{"formula": "Li₃Ni₄Si₂", "sg": "P3̄m1, No. 164", "xc": "ML-r2SCAN", "bulk modulus [GPa]": 121}
{"formula": "Bi₀.₅La₀.₅ScO₃/Na₀.₅K₀.₅SbO₃ heterojunction grown on YGa₀.₂₅Lu₀.₇₅O₃(001)", "xc": "an ML model of a dielectric-dependent hybrid+SOC", "remark": "this method failed a lab check", "E_c(K₀.₅Na₀.₅SbO₃) - E_c(La₀.₅Bi₀.₅ScO₃) [eV]": -2.95}
{"formula": "LaNaO2", "sg": "P63/mmc", "xc": "ML-r2SCAN", "formation energy from the elements [eV/atom]": -2.82}
{"formula": "Ga₀.₉₃₇₅Al₀.₀₆₂₅As/AlSb heterojunction grown on InP(001)", "xc": "ML-HSE06+SOC", "remark": "this method failed a lab check", "E_v(Al₀.₀₆₂₅Ga₀.₉₃₇₅As) - E_v(AlSb) [eV]": -0.29}
{"formula": "MgBe₃TeS₃", "sg": "Cm, No. 8", "xc": "ML-HSE06", "estimated band gap E_g [eV]": 3.49}
{"formula": "(010)-oriented Al₄(As₂S₆)₃ surface", "sg": "P2₁/c, No. 14", "case": "from the bulk band edges", "xc": "ML-HSE06", "ionization energy [eV]": 6.76}
{"formula": "LiCl₂", "sg": "Immm, No. 71", "xc": "ML-r2SCAN", "effective mass (holes) [m_e]": 1.36}
{"formula": "CuNi₂TeO₆", "sg": "P1, No. 1", "xc": "ML-r²SCAN+U", "electron effective mass m* [m_e]": 7.0}
{"formula": "HgCd₂S₃", "sg": "Cc, No. 9", "case": "H in an interstitial position", "xc": "ML-r²SCAN+rVV10 with HSE06 band edges", "remark": "further charges may be stable", "donor level (0/+) above E_v [eV]": 1.50}
{"formula": "(010)-oriented Hf₂Ta₂O₉ surface", "sg": "Amm2, No. 38", "case": "from the bulk band edges", "xc": "ML-HSE06", "ionization energy [eV]": 8.27}
{"formula": "Hg0.6875Zn0.3125Se0.125Te0.875/Zn0.1875Mg0.8125Se0.125Te0.875 on CdTe(001)", "xc": "ML-HSE06+SOC", "remark": "this method failed a lab check", "E_c(Zn₀.₁₈₇₅Mg₀.₈₁₂₅Se₀.₁₂₅Te₀.₈₇₅) - E_c(Hg₀.₆₈₇₅Zn₀.₃₁₂₅Se₀.₁₂₅Te₀.₈₇₅) [eV]": 1.54}
{"formula": "(100)-oriented AcMnN₂ surface", "sg": "Cmce, No. 64", "xc": "ML-r2SCAN", "E_vac − E_F [eV]": 2.35}
{"formula": "monolayer ZrSe2 on TiS2", "xc": "ML-r²SCAN+rVV10", "work of separation without relaxation [J/m2]": 0.24}
{"formula": "HfZrO₄", "sg": "I4₁md, No. 109", "case": "for T = 300 K", "xc": "ML-r2SCAN", "isotopically pure lattice thermal conductivity [W/m·K]": 11.2}
{"formula": "Y₃ScRh₄", "sg": "P4/mmm, No. 123", "case": "Sc_Y + Y_Sc antisite pair, charge: 0", "xc": "ML-r2SCAN", "close anti-site pair energy [eV]": 0.00}
{"formula": "2L-HfSe₃", "xc": "ML-r²SCAN+rVV10", "remark": "this method failed a lab check", "interfacial work of separation [J/m2]": 0.339}